ML estimates for materials that may not exist (not calculations):

ML-r2SCAN+rVV10 run on a-Se0.61Si0.34As0.05 (remark: a learned potential made the glass) finished: density (d) = 3.28 g/cm³
ML-r2SCAN run on Ni4PSc2Sn3 (space group No. 99) finished: E_form = -0.50 eV/atom
ML-r2SCAN+rVV10 run on BaCaS2Se2Zr (space group No. 66), temperature: 300 finished: isotropic average of the lattice thermal conductivity tensor at room temperature without isotopic disorder (phonon Boltzmann equation, r2SCAN meta-GGA) = 1.78 W/m·K
ML-r2SCAN run on Ag11RhSr (space group No. 12) finished: plasma frequency = 4.42 eV
ML-r2SCAN+rVV10 run on Ca2CdI6 (space group No. 162) finished: rigidity modulus = 7.4 GPa
ML-r2SCAN+rVV10 run on ordered Mg0.875Cd0.125Sc3AsSe4 (space group No. 160) (remark: without LO-TO splitting) finished: highest optical phonon frequency at Γ = 345 1/cm
ML-HSE06+SOC run on interface of AlAs1−xPx (x = 0.6875) with Si0.1875Ge0.6875Sn0.125, strained to In0.0125Al0.9875As (110) (remark: this method failed a lab check) finished: electron barrier from AlAs0.3125P0.6875 into Si0.1875Ge0.6875Sn0.125 = 0.07 eV
ML-r2SCAN with hybrid band edges run on a-Hf0.6In0.4O2–GaAs interface (remark: a learned potential made the glass; this method failed a lab check) finished: conduction-band offset ΔE_c (Hf0.6In0.4O2 relative to GaAs) = 0.50 eV